Estimates only: a machine-learned model predicted what each named method would give, and no value below is a calculation or measurement. Some random noise has been added.

The estimated r²SCAN value of the segregation energy per dopant atom for one Te atom in place of a host Si atom at an interface site in the Ni3Sn4 (relaxed from COD 2106093)/Si(001) stack (remark: an idealized interface) is -1.9 eV.
For the first-neighbour pair formed by one Te atom in place of a host Se atom and an extra Au atom on the monolayer in 1L MoSe2, the binding energy (separated minus paired, all defects neutral) expected from estimated HSE is 0.2 eV.
If estimated HSE is used for the C_i–Cl_O pair in zircon-type hafnium orthosilicate, the resulting binding energy (positive if they attract) (between neutral defects) is 3.0 eV.
Estimated HSE | the Al–Pt complex (Al_Si–Pt_Ge) in zinc blende SiGe (ordered alloy) | binding energy (neutral defects, energy cost of separating the pair) | 0.85 eV
In the estimated r²SCAN description of the O_i defect at the junction of V3B2 and SiGe(001) (remark: an idealized interface), the segregation energy (best interface site versus semiconductor bulk, negative values favour pile-up) is -1.22 eV.
Property: binding energy E_b (energy released on pairing) for neutral pair from neutral constituents; system: the hafnium–arsenic complex (Hf_i–As_Sn) in tetragonal SnO; estimated HSE value: about 2.2 eV.
